Surrogate-model predictions

formula	case	functional	result
In0.5Ga0.5As, with In and Ga in alternate (001) planes (the real alloy is mostly random)	nearest-neighbor pair of substitutional Zn on the Ga sublattice and Si on the As site	estimated HSE06	pair binding energy at total charge 0 0.03 eV
4H-SiC	boron atom occupying a silicon site next to palladium in place of one silicon atom	estimated HSE06	neutral-state association energy 0.68 eV
monoclinic HfO2	vacancy of Hf next to interstitial O	ML-HSE06	binding energy (positive if they attract) (v_Hf(-2) + O_i(0) → v_Hf–O_i(-2)) 2.07 eV
corundum (Al2O3)	Lu at an Al site paired with substitutional Sr on the Al sublattice	ML-predicted HSE06	binding energy (attraction positive) for Lu_Al(0) + Sr_Al(-1) → Lu_Al–Sr_Al(-1) 0.14 eV